Machine-learning estimates, not calculations

P2/c InNbO4(110) on Pbcn Rh2O3(001) / surrogate r²SCAN+rVV10 / work of separation: 1.59 J m⁻²
hexagonal C(0001)/YPtSb(100) stack / surrogate r²SCAN+rVV10 (remark: this method failed a lab check: work of separation) / work of separation: 0.29 J m⁻²